Values estimated by a neural network for real and hypothetical materials (not calculations):

[ML-DFT (r2SCAN)] monoclinic CsLi6NaO8Si2 (space group C2/m), (001)-oriented surface, from the bulk band edges: ionization potential = 4.1 eV
[ML-DFT (r2SCAN)] glassy (SrO)0.529(La2O3)0.149(SiO2)0.207(MgO)0.115 (remark: a learned potential made the glass): energy of formation = -3.2 eV atom⁻¹
[ML-r2SCAN+rVV10] monoclinic Bi8Rh5 (space group C2/m), (110)-oriented surface: surface energy = 0.7 J m-2
[ML-DFT (r2SCAN)] tetragonal Fe2MoNi (space group P4/mmm), (112)-oriented surface: surface energy = 2.5 J m-2
[ML-DFT (r2SCAN)] rhombohedral HgS3Sb2Se12Si7 (space group R3m): elastic shear modulus = 12 GPa
[ML-hybrid DFT (HSE06)] monoclinic GeO9V3 (space group C2/c): ε_inf = 3.9
[an ML model of a dielectric-dependent hybrid+SOC] KTaO3/SrSnO3 on GdScO3(001) (remark: this method failed a lab check): hole barrier from KTaO3 into SrSnO3 = 0.5 eV
[ML-r2SCAN+rVV10] triclinic C23H13Br2PO (space group P-1): electron effective mass = 6 m_e